Estimated by a model fitted to DFT

crystal	theory	remark	work of separation [J/m²]
FeAl3Si2(001)/platinum silicide (100) stack	ML-predicted r²SCAN+rVV10	-	3.29
Ag(111) on MgF2(101) (rutile structure)	ML-predicted r²SCAN+rVV10	this method failed a lab check: a work of adhesion's change between two substrates	0.42
Cu15Si4(110)/calcium bromide (110) stack	ML-predicted r²SCAN+rVV10	this method failed a lab check: work of separation	0.45
lanthanum fluorosulfide (001)/SrZn2As2(10-11) stack	ML-predicted r²SCAN+rVV10	-	0.81
TaIr3(100)/Zr3Ge(100) stack	ML-predicted r²SCAN+rVV10	-	5.19
molybdenum disilicide (001)/zinc telluride (100) stack	ML-predicted r²SCAN+rVV10	this method failed a lab check: work of separation	1.15
Pnma Ir3Si4(100) on Pnma GeS(100)	ML-predicted r²SCAN+rVV10	this method failed a lab check: work of separation	1.47
lithium sulfide (111)/tungsten diselenide (0001) stack	ML-predicted r²SCAN+rVV10	-	0.33
Pnma TiB(001) on Pnnm RuSb2(010)	ML-predicted r²SCAN+rVV10	this method failed a lab check: work of separation	2.55
PtSn2(110)/Ti2GaC(0001) stack	ML-predicted r²SCAN+rVV10	-	3.49
Pm-3m NbIr3(100) on R-3m KPrS2(10-14)	ML-predicted r²SCAN+rVV10	this method failed a lab check: work of separation	1.74
zirconium trialuminide (001)/lanthanum oxysulfide (01-11) stack	ML-predicted r²SCAN+rVV10	this method failed a lab check: work of separation	1.23
Cmcm FeAl6(100) on I41/amd Mo2N(001)	ML-predicted r²SCAN+rVV10	-	3.05
TbMg(100)/tantalum(V) nitride (110) stack	ML-predicted r²SCAN+rVV10	this method failed a lab check: work of separation	3.12
indium(001)/vanadium diboride (10-12) stack	ML-predicted r²SCAN+rVV10	-	2.47
NdHg(100)/Cu2HgSiTe4(001) stack	ML-predicted r²SCAN+rVV10	this method failed a lab check: work of separation	2.37
AuZn(110)/Nb3Au(100) stack	ML-predicted r²SCAN+rVV10	-	3.33
iridium oxide (110)/Ag2SiS3(001) stack	ML-predicted r²SCAN+rVV10	this method failed a lab check: work of separation	0.86
Au(001) on PbF2(111) (fluorite structure)	ML-predicted r²SCAN+rVV10	this method failed a lab check: a work of adhesion's change between two substrates	0.61
YNi2(100)/SrNbO3(010) stack	ML-predicted r²SCAN+rVV10	-	2.31
gold(110)/tantalum disilicide (10-10) stack	ML-predicted r²SCAN+rVV10	-	3.12
indium antimonide (100)/zinc antimonate (100) stack	ML-predicted r²SCAN+rVV10	-	0.85
nickel carbide (01-12)/Gd3BiO3(001) stack	ML-predicted r²SCAN+rVV10	this method failed a lab check: work of separation	1.97
beryllium(10-11)/aluminum(100) stack	ML-predicted r²SCAN+rVV10	-	2.39
PtIn2(111)/molybdenum diselenide (0001) stack	ML-predicted r²SCAN+rVV10	this method failed a lab check: work of separation	0.49
niobium phosphide (001)/copper(111) stack	ML-predicted r²SCAN+rVV10	-	3.88
P63/mmc Ho(10-11) on P63/mmc Tb(10-11)	ML-predicted r²SCAN+rVV10	-	2.4
holmium(0001)/strontium disulfide (001) stack	ML-predicted r²SCAN+rVV10	this method failed a lab check: work of separation	3
V3Ge(110)/ThNiSn(110) stack	ML-predicted r²SCAN+rVV10	this method failed a lab check: work of separation	3.23
niobium(110)/NaRhO2(0001) stack	ML-predicted r²SCAN+rVV10	this method failed a lab check: work of separation	0.71
vanadium diboride (10-11)/magnesium selenide (100) stack	ML-predicted r²SCAN+rVV10	this method failed a lab check: work of separation	0.8
indium nitride (10-10)/zirconium silicate (100) stack	ML-predicted r²SCAN+rVV10	-	0.93